ML estimates for possibly hypothetical materials.

ML-r2SCAN with HSE06's shift gives amorphous Hf74Zr20Al6 oxynitride with 43% N (remark: a learned potential made the glass; this method failed a lab check) an estimated Tauc bandgap E$_g$ of 3.30 eV.
ML-r2SCAN with HSE06's shift gives a-TaO$_x$N$_y$ (O:N = 44:56) (remark: a learned potential made the glass; this method failed a lab check) an estimated Tauc bandgap E$_g$ of 3.09 eV.
ML-r2SCAN with HSE06's shift predicts that a-Sn$_{0.68}$Si$_{0.24}$Zn$_{0.08}$O$_{1.92}$ (remark: a learned potential made the glass; this method failed a lab check) has an estimated Tauc bandgap E$_g$ of 2.77 eV.
ML-r2SCAN with HSE06's shift gives a-TaMgO$_x$N$_y$ (Ta:Mg = 80:20, O:N = 83:17) (remark: a learned potential made the glass; this method failed a lab check) an estimated Tauc bandgap E$_g$ of 3.88 eV.
ML-r2SCAN with HSE06's shift predicts that amorphous C68Ti27W5 oxide (remark: a learned potential made the glass; this method failed a lab check) has an estimated Tauc bandgap E$_g$ of 4.22 eV.
ML-r2SCAN with HSE06's shift predicts that amorphous Y55Hf33Al12 oxide (remark: a learned potential made the glass; this method failed a lab check) has an estimated Tauc bandgap E$_g$ of 5.53 eV.
ML-r2SCAN with HSE06's shift predicts that a-Ge$_{0.15}$Te$_{0.32}$Se$_{0.27}$S$_{0.26}$ (remark: a learned potential made the glass; this method failed a lab check) has an estimated Tauc bandgap E$_g$ of 1.08 eV.
ML-r2SCAN with HSE06's shift gives amorphous Ge23Si31Te46 (remark: a learned potential made the glass; this method failed a lab check) an estimated Tauc bandgap E$_g$ of 0.77 eV.